Estimates, from a fitted model

Columns: ML-estimated coefficient of thermal expansion [10⁻⁶ K⁻¹]; ML-estimated Debye temperature θ_D [K]
Ag₄Sn₂As₅, 16.3, 195
Ca₀.₃Ba₂.₇Zn₂O₈, 17.6, 331
Mn₂Bi₀.₀₁O₀.₉₉, 15.6, 426
KV₂Na₄, 35.7, 190
barium gallate, 8.8, 356
Na₁₄Cr₂N₈O, 23.9, 416
Ta2InGa, 8.2, 274
ScAuO2, 5.7, 322
Ir₀.₁Pt₀.₉, 8.8, 237
Pt₆Sn₅, 10.6, 228
Y₃GaN, 9.2, 390
K₀.₉₈₃Li₀.₀₁₇AlGeO₄, 11.6, 407
TbAgTe₂, 13.7, 182
RbTa, 27.0, 107
Hf₂BSe, 8.0, 339
SrPrNiO₄, 11.7, 402
Si₀.₁₃V₀.₈₇, 8.3, 499
CaCoAs₂O₇, 11.7, 412
Rb₅ReF₉, 27.3, 219
CsTaH3O4Cl, 22.7, 217
SbTe, 17.2, 172
Ta₅Os₃, 5.5, 321
InCl3, 29.6, 166
FeH6Si2 (Fm-3m), 19.9, 425